Learned estimates of DFT results for possibly hypothetical materials.

At the ML-r2SCAN+rVV10 with HSE06 band edges level, ZnO(101̄0) (P6₃mc) covered by InSe(0001) (R3m) shows a valence band offset Ev(InSe) − Ev(ZnO) of 0.85 eV.